# Approximate values from a learned model for known or invented materials (not first-principles results)

ML-r2SCAN+rVV10 run on C16H18F2Ge4 (P-1) finished: effective mass of a hole (m*_h) = 5.7 m_0
ML-DFT (r2SCAN) run on IrCa2F8 (P-1) finished: effective mass of a hole (m*_h) = 18.2 m_0
ML-DFT (r2SCAN) run on Ba7RhB6O18 (R-3) finished: effective mass of a hole (m*_h) = 16.5 m_0
ML-DFT (r2SCAN) run on Na3CaGeO7As (P21/m) finished: effective mass of a hole (m*_h) = 10.4 m_0
an ML model of a calculation of effective masses (r2SCAN on HSE06's structure, without spin-orbit coupling) run on BP (F-43m) finished: average hole effective mass = 0.37 m_0
ML-r2SCAN+rVV10 run on Hg6Ni3Mg14Te20 (P-43m) finished: effective mass of a hole (m*_h) = 1.89 m_0
ML-r2SCAN+rVV10 run on Na2RuI2Br4 (C2/m) finished: effective mass of a hole (m*_h) = 2.17 m_0
ML-r2SCAN+rVV10 run on GdLaBr4 (P-1) finished: effective mass of a hole (m*_h) = 3.4 m_0
ML-DFT (r2SCAN) run on PbSbO(PO4) (P-1) finished: effective mass of a hole (m*_h) = 1.85 m_0
ML-DFT (r2SCAN) run on PtAc2BaO5 (P4/mbm) finished: effective mass of a hole (m*_h) = 2.46 m_0
ML-r2SCAN+rVV10 run on Sc2GeSe5 (Pna21) finished: effective mass of a hole (m*_h) = 0.93 m_0
ML-DFT (r2SCAN) run on B2P2O7F2 (P3) finished: effective mass of a hole (m*_h) = 9.8 m_0
ML-r2SCAN+rVV10 run on In2SrAs2 (P21/m) finished: effective mass of a hole (m*_h) = 0.44 m_0
ML-DFT (r2SCAN) run on W12Zn11PbO48 (C2) finished: effective mass of a hole (m*_h) = 4.1 m_0
ML-DFT (r2SCAN) run on Ba6Al2O8(O2) (I4/m) finished: effective mass of a hole (m*_h) = 3.5 m_0
ML-DFT (r2SCAN) run on Y2PdS4 (Pbca) finished: effective mass of a hole (m*_h) = 1.23 m_0